Predictions of a model fitted to DFT for materials that may not exist

According to ML-r2SCAN+rVV10 with HSE06 band edges, a titanium atom occupying a bismuth lattice site in Bi2Mg2Ca (space group P-3m1, trigonal) (at the allowed chemical potentials that minimize its formation energy) (remark: further charges may be stable) has a formation energy with Fermi level in mid gap of 2.05 eV.